Estimates, from a fitted model

The ML-estimated smallest direct gap of Sr₀.₉₇Cd₀.₀₃Te is on the order of 3.30 eV.
Panel (b): Zn0.03Mo0.97Se2, room-temperature ML-estimated direct bandgap 1.40 eV.
Right, the ML-estimated direct band gap of orthorhombic CaHoCuSe₃ (No. 62) is 2.1 eV.